These calculated values have been blurred a little, so none is exact

Calculations on the F_i defect and the Nb_Hf substitutional defect on neighbouring sites in monoclinic HfO2 with approximate HSE06 (remark: Nb_Hf–F_i can rearrange into a lower defect) yield a +1/0 ionization level above the VBM of 1.2 eV. Calculations on Si at a site normally held by Zr next to Sc at a site normally held by Zr in m-ZrO2 with approximate HSE06 (remark: some electrons of Sc_Zr–Si_Zr(-2) may be the host's own) yield a position of the -1/-2 level above the VBM of 5.12 eV. With approximate HSE06, we obtain for Li occupying one Ga site in the first coordination shell of Fe on the Ga sublattice in β-Ga2O3 a position of the -1/-2 level above the VBM of 1.72 eV. Calculations on In on Si's site next to a vacancy of Si in diamond cubic Si (Fd-3m) with approximate HSE06 yield a transition level for 0/-1 relative to the VBM of 0.42 eV. With approximate HSE06, we obtain for the C_O-Y_Zr complex in HfZrO4 (Pc) (an ordered alloy) a transition level above valence band (+1/-1) of 3.76 eV. Calculations on the Ge-on-Al substitution paired with a single Hf atom replacing Al at nearest-neighbour distance in α-Al2O3 with approximate HSE06 yield a ε(0/-1) − E_V of 7.15 eV. Calculations on indium at a tin site beside indium replacing a tin atom in rutile SnO2 with approximate HSE06 yield a (0/-1) level measured from the valence band maximum of 0.93 eV. With approximate HSE06, we obtain for the Ge_Si-Li_i complex in α-quartz SiO2 a +1/-1 charge-state transition energy above the VBM of 5.1 eV. With approximate HSE06, we obtain for a complex of a Cd_Ga substitution and Mn at a Ga site in wurtzite GaN a ε(+1/0) referenced to the valence band edge of 0.9 eV. With approximate HSE06, we obtain for the O_C substitutional defect and substitutional Al on the Si site side by side in 4H-SiC a 0/-1 level relative to the VBM of 3.12 eV.